Estimated by a model fitted to DFT

When the Ga_P-Hf_Ga pair in zinc-blende GaP is calculated with ML-estimated HSE06, the binding energy (positive if they attract) (Ga_P(-2) + Hf_Ga(+1) → Ga_P–Hf_Ga(-1)) is 1.02 eV.
We ran estimated HSE06 on Ge_int with charge +4 in SnO2 (rutile) and found that its diffusion barrier is 0.54 eV.
We ran ML-estimated HSE06 on the B_Ga–V_Ga complex carrying total charge +1 in GaSb (space group F-43m) (zinc-blende) and found that its hopping barrier for long-range diffusion is 2.01 eV.
When a complex of a F_O substitution and a magnesium atom occupying a zirconium site in Hf0.5Zr0.5O2 in hafnia's polar orthorhombic form, with Hf and Zr in alternate (001) planes is calculated with ML-HSE06, the binding energy (positive if they attract) (F_O(+1) + Mg_Zr(0) → F_O–Mg_Zr(+1)) is 0.68 eV.
We ran ML-estimated HSE06 on the 1NN complex of Mg occupying one Si site with Si on the Hf sublattice in hafnon (HfSiO4) and found that its binding energy of the pair in charge state -2 is 0.97 eV.
We ran ML-estimated HSE06 on the W interstitial, q = +4 in GaN (space group P63mc) (wurtzite) and found that its hopping barrier for long-range diffusion is 1.59 eV.
We ran ML-estimated HSE06 on the In_Mg-Ti_Mg complex in MgO (space group Fm-3m) and found that its binding energy of the complex formed via In_Mg(0) + Ti_Mg(0) → In_Mg–Ti_Mg(0) is 0.24 eV.
We ran estimated HSE06 on Nb occupying one Zn site with O at an interstitial site as its nearest neighbour in B4 ZnO (remark: shallow levels aren't counted) and found that its +2/+1 ionization level above the VBM is 1.83 eV.
We ran ML-HSE06 on the first-neighbour pair formed by Lu substituting for C and the Ni interstitial in diamond and found that its fixed-charge binding energy (q = +2) is 1.79 eV.
When a nearest-neighbor pair of a Co atom at an interstitial site and substitutional Sc on the Al sublattice in wurtzite AlN is calculated with ML-HSE06, the binding energy of the neutral pair is 0.52 eV.
When one Sr atom in place of a host Si atom adjacent to a single B atom replacing Si in beta-Si3N4 is calculated with estimated HSE06, the complex binding energy for total charge -1 is 1.27 eV.
When interstitial Cd in charge state +2 in GeO2 (α-quartz) is calculated with ML-HSE06, the migration enthalpy is 0.27 eV.